Machine-learning estimates, not calculations

According to surrogate r2SCAN+rVV10, Fm-3m Li2Se(110) on R-3m KLuS2(10-14) has an interface separation energy of 0.65 J/m2.
At the surrogate r2SCAN+rVV10 level, Ni₂B(101) on top of Hf₃AlN(001) shows an interface separation energy of 4.22 J/m2.
At the surrogate r2SCAN+rVV10 level, P4/mmm MnPt(110) on P4mm BaTiO3(210) (remark: this method failed a lab check: work of separation) shows an interface separation energy of 1.66 J/m2.
At the surrogate r2SCAN+rVV10 level, TiGa₃(112) on top of PbSb₂O₆(101̄2) (remark: this method failed a lab check: work of separation) shows an interface separation energy of 2.11 J/m2.
At the surrogate r2SCAN+rVV10 level, RuSb₂(110) on top of KPrS₂(101̄4) shows an interface separation energy of 0.46 J/m2.
According to surrogate r2SCAN+rVV10, K(110) on top of MgF₂(110) (remark: this method failed a lab check: work of separation) has an interface separation energy of 0.53 J/m2.
According to surrogate r2SCAN+rVV10, P42/nmc ZrO2(001) on P63mc CuI(11-20) has an interface separation energy of 0.37 J/m2.
According to surrogate r2SCAN+rVV10, ZnP₂(001) on top of ScTaO₄(010) has an interface separation energy of 1.03 J/m2.
According to surrogate r2SCAN+rVV10, F-43m InP(110) on Fm-3m Na2Se(110) has an interface separation energy of 0.52 J/m2.
According to surrogate r2SCAN+rVV10, LaBi(100) on top of CaSe(100) (remark: this method failed a lab check: work of separation) has an interface separation energy of 0.4 J/m2.
According to surrogate r2SCAN+rVV10, CoSn(202̄1) on top of Ag₃Sn(100) has an interface separation energy of 1.75 J/m2.
According to surrogate r2SCAN+rVV10, Ni₃Se₂(101̄1) on top of Yb(110) has an interface separation energy of 2.15 J/m2.
At the surrogate r2SCAN+rVV10 level, LiPb(112̄0) on top of Ag₂GeS₃(110) (remark: this method failed a lab check: work of separation) shows an interface separation energy of 1.08 J/m2.
At the surrogate r2SCAN+rVV10 level, VTc(110) on top of TiO(001) shows an interface separation energy of 3.66 J/m2.
At the surrogate r2SCAN+rVV10 level, Cmcm SrSn(111) on R-3m Bi(0001) shows an interface separation energy of 0.63 J/m2.
At the surrogate r2SCAN+rVV10 level, the CaTiO₃(001)/Ba(110) interface (remark: this method failed a lab check: a work of adhesion's change between two substrates) shows a work of interfacial separation per unit area of 1.13 J/m2.
At the surrogate r2SCAN+rVV10 level, BaZrO₃(100) on top of BaZrN₂(001) shows an interface separation energy of 2.76 J/m2.
According to surrogate r2SCAN+rVV10, Fm-3m Mg2Ge(110) on P21/c As2Se3(010) has an interface separation energy of 0.79 J/m2.
According to surrogate r2SCAN+rVV10, the GaPO₄(011̄2)/Al(001) interface (remark: this method failed a lab check: a work of adhesion's change between two substrates) has a work of interfacial separation per unit area of 1.17 J/m2.
At the surrogate r2SCAN+rVV10 level, Fm-3m ZrO2(110) on Cmcm InI(010) shows an interface separation energy of 0.66 J/m2.
At the surrogate r2SCAN+rVV10 level, NaHoS₂(101̄4) on top of Sm₂O₂Se(011̄1) shows an interface separation energy of 0.92 J/m2.
According to surrogate r2SCAN+rVV10, Fm-3m DyH2(110) on I4/mcm Nb5Ge3(110) has an interface separation energy of 2.33 J/m2.
According to surrogate r2SCAN+rVV10, Cu(110) on top of TlAlF₄(001) (remark: this method failed a lab check: work of separation) has an interface separation energy of 0.44 J/m2.
At the surrogate r2SCAN+rVV10 level, Pm-3m TmMg(100) on Cmme Pb2OClF(010) (remark: this method failed a lab check: work of separation) shows an interface separation energy of 1.75 J/m2.
At the surrogate r2SCAN+rVV10 level, NdHg(111) on top of Rb₂O(110) (remark: this method failed a lab check: work of separation) shows an interface separation energy of 1.23 J/m2.
At the surrogate r2SCAN+rVV10 level, Pm-3m YPt3(110) on Pm-3m SrHg(110) shows an interface separation energy of 3.5 J/m2.
According to surrogate r2SCAN+rVV10, LaGa₂(0001) on top of Sb₂Te₃(0001) (remark: this method failed a lab check: work of separation) has an interface separation energy of 2.01 J/m2.
At the surrogate r2SCAN+rVV10 level, P4/nmm TaMoN(001) on I4/mcm Hf2Si(001) shows an interface separation energy of 2.88 J/m2.
According to surrogate r2SCAN+rVV10, Zr₂Ni(110) on top of Tc(101̄0) has an interface separation energy of 4.94 J/m2.
According to surrogate r2SCAN+rVV10, BaZrO₃(100) on top of cubic GeTe(111) has an interface separation energy of 0.76 J/m2.
At the surrogate r2SCAN+rVV10 level, IrP₃(100) on top of CaS(100) shows an interface separation energy of 0.52 J/m2.
According to surrogate r2SCAN+rVV10, Cmcm CaSO4(001) on R-3 CrI3(0001) has an interface separation energy of 0.21 J/m2.